ML-r2SCAN+rVV10 predicts that the (101) BiLi21Na3P7Se31 surface in #18 has an ionization energy of 5.06 eV.
ML-r2SCAN with HSE06 band edges gives PdSn4 on AlN(10-10) (remark: this method failed a lab check) an electron barrier of 2.64 eV.
ML-r2SCAN with HSE06 band edges gives S-site Cl in palladium tin sulfide PdSnS4 in #82 (remark: further charges may be stable) a transition level above valence band (+1/0) of 1.04 eV.
ML-r²SCAN gives ZrTi2O6 in C2/m (at 300 K) an isotopically pure lattice thermal conductivity of 5.3 W/(m K).